Task: estimate the ML-r2SCAN+rVV10 with HSE06 band edges result for tetragonal Hf3Ge(100)/tetragonal SrTiN2(001) (remark: this method failed a lab check).
Answer: Ec − EF at the interface -0.1 eV

Q: What does ML-r2SCAN+rVV10 with HSE06 band edges give for cubic TbZn(110)/cubic La2Sn2O7(100) (remark: this method failed a lab check; 4f levels left out)?
A: The Ec − EF at the interface is 0.1 eV.

Task: estimate the ML-r2SCAN+rVV10 with HSE06 band edges result for Pnma Ir2Si(010) on Fm-3m CaF2(111) (remark: this method failed a lab check).
Answer: Ec − EF at the interface 3.9 eV

Task: estimate the ML-r2SCAN+rVV10 with HSE06 band edges result for I4/mcm Fe2B(001) on Fm-3m BaF2(111) (remark: this method failed a lab check).
Answer: Ec − EF at the interface 2.9 eV

Q: What does ML-r2SCAN+rVV10 with HSE06 band edges give for tetragonal In(110)/trigonal HfS2(0001) (remark: this method failed a lab check)?
A: The Ec − EF at the interface is 0.3 eV.

Q: What does ML-r2SCAN+rVV10 with HSE06 band edges give for cubic TiC(100)/cubic SiC2N4(111) (remark: this method failed a lab check)?
A: The Ec − EF at the interface is 3.3 eV.

Q: What does ML-r2SCAN+rVV10 with HSE06 band edges give for orthorhombic SrRuO3(100)/tetragonal MgF2(100) (remark: this method failed a lab check)?
A: The Ec − EF at the interface is 3.6 eV.

Task: estimate the ML-r2SCAN+rVV10 with HSE06 band edges result for orthorhombic LaRh(010)/rhombohedral CaPtF6(12-32) (remark: this method failed a lab check).
Answer: Ec − EF at the interface 1.1 eV

Q: What does ML-r2SCAN+rVV10 with HSE06 band edges give for Fm-3m ZrN(100) on P41212 SiO2(001) (remark: this method failed a lab check)?
A: The Ec − EF at the interface is 2.8 eV.

Q: What does ML-r2SCAN+rVV10 with HSE06 band edges give for I4/mmm ZrH2(101) on P63mc GaN(0001)B, fit 3 (remark: this method failed a lab check)?
A: The Ec − EF at the interface is 0.8 eV.

Q: What does ML-r2SCAN+rVV10 with HSE06 band edges give for Fm-3m ScSe(100) on P63mc GaN(11-20) (remark: this method failed a lab check)?
A: The Ec − EF at the interface is 0.8 eV.

Q: What does ML-r2SCAN+rVV10 with HSE06 band edges give for I41/amd YSi2(101) on F-43m ZnSe(100) (remark: this method failed a lab check)?
A: The Ec − EF at the interface is 1.0 eV.

Q: What does ML-r2SCAN+rVV10 with HSE06 band edges give for orthorhombic PdSi(101)/cubic InSb(110) (remark: this method failed a lab check)?
A: The Ec − EF at the interface is -0.2 eV.

Task: estimate the ML-r2SCAN+rVV10 with HSE06 band edges result for tetragonal Ni3P(110)/orthorhombic InS(010), coincidence cell 3 (remark: this method failed a lab check).
Answer: Ec − EF at the interface 0.9 eV

Task: estimate the ML-r2SCAN+rVV10 with HSE06 band edges result for Fd-3m YNi2(111) on F-43m CdS(110) (remark: this method failed a lab check).
Answer: Ec − EF at the interface 0.0 eV

Task: estimate the ML-r2SCAN+rVV10 with HSE06 band edges result for tetragonal Mo3B2(110)/cubic BN(110) (remark: this method failed a lab check).
Answer: Ec − EF at the interface 3.1 eV